Properties predicted by machine learning for known or invented materials

With ML-r²SCAN with HSE06 band edges, we obtain for ReO3 on InGaP2(110) (remark: this method failed a lab check) an n-type SBH of 0.99 eV. Calculations on the neutral v<sub>Co</sub> defect in orthorhombic CoBeAl (Pnma) (Co-rich) with ML-r2SCAN yield a defect formation energy of 1.38 eV.